Output of a DFT surrogate for possibly hypothetical materials.

| Compound | Symmetry | Method | Remark | Top optical phonon [cm-1] |
|---|---|---|---|---|
| Ga₁₂PdSc₄ | Im3̄m, #229 | ML-r²SCAN | without LO-TO splitting | 250 |
| magnesium fluoride | P2₁/c, #14 | ML-r²SCAN | without LO-TO splitting | 550 |
| ordered Zn₃As₀.₅P₁.₅ | I4̄2m, #121 | ML-r²SCAN+rVV10 | without LO-TO splitting | 344 |
| CaZnTi2O6 | C2/c | ML-r²SCAN | without LO-TO splitting | 826 |